Estimates, from a fitted model

# ML-estimated enthalpy of formation [eV/atom]
Lu3Y13S24 -2.4
HfMo (Pm-3m) -0.14
Cd2Te3S8 -0.23
Gd2Cu -0.16
K2Ru6O13 -1.3
TaMoO2 -2.0
Yb3Co4 -0.19
CeC -0.47
K2P2PbO5 -2.1
OAu2 -0.01
CuSn4 -0.04
Ba2TbMn2Br15 -1.7
RbPd (Pm-3m) 0.00
CsMnBiSe3 -0.8
LuAl4 -0.32
Cs2AgYCl6 -2.2
BaBiCl5 -1.8
Na2Hf6O13 -3.6
Cu5Ge3O11 -1.3
ZnSn2Cu -0.06
RuPb (P6/mmm) 0.18
Ag3BiS3 -0.21
RuS1.862Se0.098 -0.69
Nb0.01V0.99S1.043 -1.1
BiRhSO6 -1.3
Rb3Ba2YO7 -2.3
AlCo2Pt (Fm-3m) -0.48
AsTeI -0.11
Mn0.8Co0.2Te1.88 -0.37
Cd2C 0.58
Ag3SmS3 (P212121) -0.9
B12EuGeHo -0.47